Neural-network predictions for materials that may not exist (not first-principles results):

AgGe$_2$AsS$_6$ in C2/c by ML-DD-r2SCANH with spin-orbit coupling -> estimated band gap 2.34 eV
GdMoO3 in Pnma by ML-HSE06 -> estimated band gap 2.84 eV
Cs$_{15}$Mn$_4$In$_8$I$_{24}$Cl$_{18}$ in P1 by ML-HSE06 -> estimated band gap 1.41 eV
Mn$_3$Zn$_9$SbIrAu in Cm by ML-HSE06 -> estimated band gap 0.00 eV
germanium disulphide (GeS$_2$) in Ibam by ML-HSE06+D3 -> estimated band gap 3.07 eV
Li$_2$BaSnTe$_4$ in I$\bar{4}$2m by ML-HSE06 -> estimated band gap 1.18 eV
K$_7$NaH$_8$Se$_4$ in C2/c by ML-HSE06 -> estimated band gap 4.24 eV
Na$_3$Cu$_5$Te$_4$ in P$\bar{3}$m1 by ML-HSE06+D3 -> estimated band gap 1.08 eV
LiCa$_4$LaMg$_2$S$_8$ in C2/m by ML-DD-r2SCANH with spin-orbit coupling -> estimated band gap 3.82 eV
Mg$_2$PaCl$_6$ in P4$_2$/mnm by ML-HSE06 -> estimated band gap 2.56 eV
LaInI$_2$Cl$_4$ in C2 by ML-HSE06 -> estimated band gap 3.47 eV
MnTe8Ir2Rh in C2221 by ML-HSE06 -> estimated band gap 0.00 eV
InSbSe4 in Imma by ML-HSE06 -> estimated band gap 0.05 eV
Mg$_3$In$_6$Ga$_2$NiTe$_{16}$ in Amm2 by ML-HSE06 -> estimated band gap 1.25 eV
sodium magnesium hydride (NaMgH$_3$) in Pnma by ML-HSE06 -> estimated band gap 4.48 eV
Ca3Be2B2N2O5 in Pmn21 by ML-HSE06 -> estimated band gap 4.67 eV
Ca$_2$NiTa$_2$O$_8$ in C2/m by ML-HSE06 -> estimated band gap 4.77 eV
Cs$_2$SrTa$_6$Br$_{18}$ in R$\bar{3}$ by ML-HSE06 -> estimated band gap 1.65 eV
BaCaZnHgO$_4$ in I$\bar{4}$2m by ML-HSE06 -> estimated band gap 2.50 eV
glaserite-type K$_3$YV$_2$O$_8$ by ML-HSE06 -> estimated band gap 4.98 eV
Na$_3$Zn$_2$MoO$_6$ in C2/m by ML-HSE06 -> estimated band gap 1.86 eV
Y$_8$ZnSbAs$_2$S$_4$ in P3m1 by ML-HSE06 -> estimated band gap 0.00 eV
Rb2Sn5TeSe4S6 in Ibca by ML-HSE06 -> estimated band gap 1.96 eV
AgInGeS4 in No. 82 by ML-DD-RSH-CAM with spin-orbit coupling -> estimated band gap 3.25 eV